| Crystal | Space group | Theory | Average speed of sound [km s⁻¹] |
|---|---|---|---|
| ZnMg₃F₆ | Imm2, no. 44 | ML-r²SCAN | 3.49 |
| HfZr2Ga13FePd4 | R-3m | ML-r²SCAN | 2.90 |
| SrSO₄ | I4₁/a, no. 88 | ML-r²SCAN | 3.36 |
| Ac6Lu6Zn17Cu12O17 | Cmmm | ML-r²SCAN | 2.69 |
| MoCrLaSi₂C | Pmmm, no. 47 | ML-r²SCAN | 4.46 |
| Cr₄MoSc | Cmmm, no. 65 | ML-r²SCAN | 3.94 |
| SnSrRb₂S₄ | I4̄2m, no. 121 | ML-r²SCAN | 2.09 |
| HfDy₂O₅ | Pnma, no. 62 | ML-r²SCAN | 3.25 |
| Tc₃Sc₃C | Fd3̄m, no. 227 | ML-r²SCAN | 3.24 |
| La13Mg8Ag8Ru2 | Amm2 | ML-r²SCAN | 1.84 |
| BiNiLa | F4̄3m, no. 216 | ML-r²SCAN | 2.31 |
| Sn₄FeMn₂Se₉ | P4, no. 75 | ML-r²SCAN | 2.00 |
| Fe7Sn3N2 | I4/mmm | ML-r²SCAN | 2.99 |
| Mn₃Fe₃AgO₁₂ | P1, no. 1 | ML-r²SCAN+U | 3.53 |
| Nb5V5Zn2W8 | P2/m | ML-r²SCAN | 2.64 |
| Os₃Ge | P4/mmm, no. 123 | ML-r²SCAN | 3.27 |